Surrogate-model predictions

Task: estimate the surrogate HSE06 result for substitutional B adjacent to a vanadium interstitial in Si.
Answer: pair binding energy (B_Si (q = -1) + vanadium_i (q = +2) ⇌ (B_Si–vanadium_i) (q = +1), positive if bound) 0.96 eV

Task: estimate the surrogate HSE06 result for a single Sb atom replacing Al and Si on the Al sublattice side by side in α-Al2O3.
Answer: pair binding energy at total charge -3 1.04 eV

Task: estimate the estimated HSE06 result for a nearest-neighbor pair of interstitial Li and interstitial F in monoclinic HfO2.
Answer: binding energy for F_i(0) + Li_i(+1) → F_i–Li_i(+1) 0.45 eV

Task: estimate the surrogate HSE06 result for Na in place of one Sn atom beside C substituting for O in litharge-type SnO.
Answer: binding energy (positive if they attract) (between neutral defects) 0.49 eV

Q: What does ML-predicted HSE06 give for the Cd_Ga-S_As complex in zinc-blende GaAs (F-43m)?
A: The binding energy at E_F = the valence band's top is 0.65 eV.

Task: estimate the ML-predicted HSE06 result for the Ag-on-Si substitution directly beside Ga substituting for Si in hafnon, HfSiO4.
Answer: binding energy in the neutral charge state 0.56 eV

Q: What does ML-estimated HSE06 give for the nearest-neighbour pair of P on the O sublattice and substitutional W on the Y site in cubic Y2O3?
A: The binding energy associated with P_O(0) + W_Y(+2) → P_O–W_Y(+2) is 2.09 eV.

Q: What does ML-estimated HSE06 give for a complex of the Cu_i defect and substitutional Ti on the Ga site at nearest-neighbour separation in zinc-blende GaP (F-43m)?
A: The binding energy (positive if they attract) (Ti_Ga(-1) + Cu_i(+1) → Ti_Ga–Cu_i(0)) is 0.87 eV.

Task: estimate the estimated HSE06 result for Hf on Sc's site next to interstitial H in bixbyite Sc2O3.
Answer: binding energy of the neutral pair 3.6 eV

Task: estimate the ML-HSE06 result for the Sn_C-Zn_Si complex in 4H-SiC.
Answer: binding energy of the pair in charge state -1 1.4 eV

Q: What does ML-predicted HSE06 give for a complex of Mo on the Zr site and Y replacing a Zr atom in monoclinic ZrO2?
A: The fixed-charge binding energy for Mo_Zr(+2) + Y_Zr(-1) → Mo_Zr–Y_Zr(+1) is 0.55 eV.

Task: estimate the ML-estimated HSE06 result for a complex of molybdenum at a gallium site and substitutional tin on the gallium sublattice in β-Ga2O3.
Answer: binding energy (positive if they attract) (Fermi level at mid-gap) -0.37 eV

Q: What does ML-estimated HSE06 give for Be on Mo's site next to N on S's site in 2H-MoS2 (P63/mmc)?
A: The binding energy (positive if they attract) (between neutral defects) is 0.38 eV.

Task: estimate the estimated HSE06 result for the Ca_Si-Sn_Si pair in beta-Si3N4 (P63/m).
Answer: binding energy of the pair in charge state 0 0.37 eV

Task: estimate the surrogate HSE06 result for a S_Ge substitution next to a sodium atom at an interstitial site in germanium.
Answer: complex binding energy with E_F at the conduction band's bottom 0.68 eV

Task: estimate the ML-predicted HSE06 result for a nearest-neighbor pair of interstitial N and substitutional Ti on the Ge sublattice in rutile GeO2.
Answer: charge-neutral pair binding energy 0.3 eV

Task: estimate the surrogate HSE06 result for a nearest-neighbor pair of Si replacing a S atom and a N atom occupying a S site in 2H-WS2 (P63/mmc).
Answer: neutral-state association energy 0.67 eV

Task: estimate the ML-estimated HSE06 result for Al on Si's site next to Sn on Ge's site in SiGe, ordered as zinc blende (the real alloy is random).
Answer: binding energy evaluated at mid-gap -0.05 eV

Q: What does ML-estimated HSE06 give for Sc on the Si sublattice adjacent to Y on the Si sublattice in α-quartz SiO2?
A: The defect-pair binding energy for Sc_Si(-1) + Y_Si(-1) → Sc_Si–Y_Si(-2) is -1 eV.

Q: What does ML-HSE06 give for the nearest-neighbour configuration of a single Zr atom replacing Ca and Sc on the Ca sublattice in fluorite CaF2?
A: The binding energy of the complex formed via Sc_Ca(+1) + Zr_Ca(0) → Sc_Ca–Zr_Ca(+1) is 0.49 eV.

Q: What does ML-predicted HSE06 give for the Li_Ti-Mg_Ti complex in anatase TiO2 (I41/amd)?
A: The binding energy at E_F = the conduction band's bottom is -0.58 eV.

Task: estimate the ML-HSE06 result for Y at a site normally held by Ga in the first coordination shell of the As-on-Ga substitution in wurtzite GaN (P63mc).
Answer: pair binding energy for a Fermi level at mid-gap 0.19 eV

Task: estimate the ML-estimated DFT-HSE06 result for the complex formed by interstitial vanadium and an In dopant on an Al site in rhombohedral perovskite lanthanum aluminate.
Answer: binding energy of the complex (neutral pair from neutral constituents, positive = bound) 0.26 eV

Q: What does surrogate HSE06 give for substitutional Sb on the In site next to Ti on the In sublattice in bixbyite In2O3 (Ia-3)?
A: The stabilization energy of the pair in Sb_In(+2) + Ti_In(+1) → Sb_In–Ti_In(+3) is -0.56 eV.

Q: What does ML-predicted HSE06 give for La at a site normally held by Sn directly beside one Mg atom in place of a host Sn atom in rutile SnO2?
A: The energy released by the reaction La_Sn(0) + Mg_Sn(0) → La_Sn–Mg_Sn(0) is 1.61 eV.

Task: estimate the ML-predicted HSE06 result for an extra O atom between lattice sites and B on the C sublattice side by side in C (Fd-3m).
Answer: binding energy of the -1 complex 0.28 eV

Q: What does ML-estimated HSE06 give for the Mn interstitial immediately neighbouring a single F atom replacing Te in zinc-blende CdTe?
A: The energy lowering upon pairing, F_Te(+1) + Mn_i(+1) → F_Te–Mn_i(+2) is 0.14 eV.

Task: estimate the ML-estimated HSE06 hybrid DFT result for the complex formed by a N-site vacancy and a vanadium interstitial defect in cubic BN.
Answer: E_b for V_N⁰ + vanadiumᵢ⁰ -> (V_N–vanadiumᵢ)⁰ (energy cost of separating the pair) 5.17 eV

Task: estimate the ML-predicted HSE06 result for a nearest-neighbor pair of a tin atom occupying a silicon site and tin substituting for silicon in Si2N2O (Cmc21).
Answer: binding energy (attraction positive) for Sn_Si(-2) + Sn_Si(0) → Sn_Si–Sn_Si(-2) 0.37 eV

Task: estimate the ML-HSE06 result for an extra Cl atom between lattice sites adjacent to the Be_Al substitutional defect in wurtzite AlN.
Answer: pair binding energy for a Fermi level at the valence band's top 1.27 eV

Task: estimate the surrogate HSE06 result for the Be_La-Si_La pair in hexagonal La2O3.
Answer: binding energy (positive if they attract) (Fermi level at mid-gap) 0.54 eV

Q: What does surrogate HSE06 give for an As_O substitution next to La at a Mg site in MgO (Fm-3m)?
A: The pair binding energy (As_O(0) + La_Mg(+1) → As_O–La_Mg(+1)) is 0.18 eV.